These calculated values have been blurred a little, so none is exact.

The approximate r2SCAN meta-GGA number for the relative energy of the most stable configuration found at 4.37 Å separation (q = +1, closest pair set to zero) of the hafnium-yttrium pair (HfAl–YAl) in AlN is about 0.04 eV.
When the nitrogen-nitrogen pair (NSe–NSe) in ZnSe is treated with approximate r2SCAN meta-GGA, the relative energy of the most stable configuration found at 5.67 Å separation (q = -2, closest pair set to zero) is about 0.0 eV.
Modelling Sn on Hf's site next to Sn on Hf's site in monoclinic HfO2 (P21/c) with approximate r2SCAN meta-GGA, one finds that the relative energy of the most stable configuration found at 4.54 Å separation (q = 0, closest pair set to zero) is about 0.07 eV.
Note that the approximate r2SCAN meta-GGA relative energy of the most stable configuration found at 4.24 Å separation (q = -2, closest pair set to zero) for the nitrogen-scandium pair (NO–ScHf) in HfZrO$_4$ (Pc, #7, ordered mixed crystal) is about -0.34 eV.
